Machine-learning estimates, not calculations

[ML-predicted r2SCAN+rVV10] monoclinic MoTe2(001) covered by Nb5Se4(100): work of separation = 0.22 J/m²
[ML-predicted r2SCAN+rVV10] GaSb(111)B covered by SrGeTeO6(11-22): work of separation = 1.29 J/m²
[ML-predicted r2SCAN+rVV10] BAsO4(100) covered by PbS(110): work of separation = 0.34 J/m²
[ML-predicted r2SCAN+rVV10] Sr3Ti2O7(001) covered by NbIr3(111) (remark: this method failed a lab check: work of separation): work of separation = 1.3 J/m²
[ML-predicted r2SCAN+rVV10] Ag(110) covered by Cu6Sn5(100): work of separation = 1.83 J/m²
[ML-predicted r2SCAN+rVV10] ThRh3(100) covered by TaC(100): work of separation = 4 J/m²
[ML-predicted r2SCAN+rVV10] C2/m NbSb2(001) on R-3m Ba2NF(0001) (remark: this method failed a lab check: work of separation): work of separation = 1.06 J/m²
[ML-predicted r2SCAN+rVV10] BAsO4(100) covered by CaBr2(010): work of separation = 0.64 J/m²
[ML-predicted r2SCAN+rVV10] TmMg(100) covered by MoN(10-10): work of separation = 3.64 J/m²
[ML-predicted r2SCAN+rVV10] TaN(11-20) (P-6m2) covered by K(100): work of separation = 1.23 J/m²
[ML-predicted r2SCAN+rVV10] TiIr3(111) covered by VN(100): work of separation = 2.81 J/m²
[ML-predicted r2SCAN+rVV10] RbSmSe2(10-14) covered by TaNi3(010) (remark: this method failed a lab check: work of separation): work of separation = 2.02 J/m²
[ML-predicted r2SCAN+rVV10] Pt2Ge3(201) covered by CoPt(101): work of separation = 3.05 J/m²
[ML-predicted r2SCAN+rVV10] Fm-3m Pt(110) on Cmcm YSi(001): work of separation = 5.13 J/m²
[ML-predicted r2SCAN+rVV10] CdGeAs2(101) covered by Ti2C(100) (remark: this method failed a lab check: work of separation): work of separation = 2.08 J/m²
[ML-predicted r2SCAN+rVV10] W2C(101) covered by Ti2AlN(10-10): work of separation = 3.39 J/m²